monolayer SnO on RuAl(110)
functional: ML-r2SCAN+rVV10 with HSE06 band edges
remark: this method failed a lab check
barrier height Φ_Bn: 1.87 eV

IrO₂(110)/1L ZrNCl junction
functional: ML-r2SCAN+rVV10 with HSE06 band edges
remark: this method failed a lab check
barrier height Φ_Bn: 1.24 eV